ML estimates for real and hypothetical materials (not calculations).

[ML-DFT-r2SCAN] monoclinic Ca₂Si₃SeN₆ (Cm, #8): predicted bandgap energy = 2.48 eV